Estimates from a network trained on simulations for materials that may not exist:

(010) Ga6LiSi surface (space group Cmc21, #36) | ML-r²SCAN+rVV10 | ionization potential: 4.54 eV
In (space group I4/mmm), dilute Ru solute | ML-r²SCAN | heat of solution from its element: 1.27 eV
TiCu4Te4 (space group P-43m, #215), neutral titanium vacancy (V_{Ti}), Ti-rich conditions | ML-r²SCAN+rVV10 | formation energy: 3.42 eV
Tb12Ti3Mn32Al14Cd (space group P-3m1) | ML-r²SCAN, quasi-harmonic to first order | mean linear thermal expansion at 300 K by r2SCAN: 12.9 10⁻⁶/K
Ca9Y9Zr2CdS24 (space group P3m1) | ML-HSE06 | estimated band gap: 0.33 eV
La6WO12 (space group R-3), Gd on La's site | ML-r²SCAN with HSE06 band edges (remark: further charges may be stable; 4f levels left out) | transition level above valence band (+1/0): 0.83 eV
vanadium disilicide (VSi2) (space group Fddd, #70), (311) surface | ML-PBEsol | work function: 4.48 eV
PtFe4Mo (space group F-43m, #216) | ML-r²SCAN, quasi-harmonic to first order | mean linear thermal expansion at 300 K by r2SCAN: 10.0 10⁻⁶/K
(20-21) Ru19Tb5P12 surface (space group P-62m, #189) | ML-RPBE | adsorption energy of O by RPBE: -0.82 eV
ZrBeSiPtO7 (space group P21/m, #11), beryllium diffusing interstitially, ion charge: 2, path: the easiest | ML-r²SCAN on a learned potential's paths | migration barrier: 1.02 eV
a-Sn0.59Mg0.41O1.59 | ML-r²SCAN+rVV10 (remark: a learned potential made the glass) | formation energy: -2.14 eV/atom
barium digermanate (BaGe2O5) (space group Cmce, #64), potassium incorporated on the barium sublattice (K_{Ba}) | ML-DD-RSH-CAM (remark: further charges may be stable) | transition level above valence band (0/-1): 1.86 eV
(001) TiLi4Se4 surface (space group Pnma, #62), from the bulk band edges | ML-r²SCAN+rVV10 | ionization potential: 5.78 eV
iron diselenide (FeSe2) (space group Pnnm, #58), fluorine incorporated on the selenium sublattice (F_{Se}), at the chemical potential limit most favorable to the defect | ML-r²SCAN with HSE06 band edges (remark: further charges may be stable) | formation energy with Fermi level in mid gap: 2.37 eV
lanthanum gallate (LaGaO3) (space group P21/m, #11), oxygen vacancy (V_{O}), at the chemical potential limit most favorable to the defect | ML-r²SCAN with HSE06 band edges (remark: further charges may be stable) | formation energy with Fermi level in mid gap: 0.27 eV
aluminium vanadate (AlVO4) (space group P-1, #2), silicon incorporated on the vanadium sublattice (Si_{V}) | ML-HSE06 (remark: further charges may be stable) | transition level above valence band (0/-1): 1.24 eV
(001) V2MgRb2O7 surface (space group P-421m, #113) | ML-r²SCAN+U | ionization potential: 4.53 eV
Ca3Y2S6 (space group C2/m) | ML-r²SCAN | electronic permittivity: 4.95
Ti4GeB4N (space group P-6m2, #187) | ML-r²SCAN | estimated band gap: 0.00 eV
RuMgSi2 (space group Cmcm, #63) | ML-r²SCAN | shear modulus: 74 GPa
Mg4BeSe5 (space group I-4), (103) surface | ML-r²SCAN+rVV10 | ionization potential: 6.34 eV
cadmium hydroxyfluoride (Cd(OH)F) (space group P212121, #19) | ML-HSE06 | electronic permittivity: 2.78
ordered Rb0.4Li0.6RhF4 (space group P2/m, #10) | ML-HSE06 | estimated band gap: 3.06 eV
NbTe4(100) (P4/mcc)/Ca2Ge(100) (Pnma) | ML-r²SCAN+rVV10 with HSE06 band edges (remark: this method failed a lab check) | electron barrier: 0.74 eV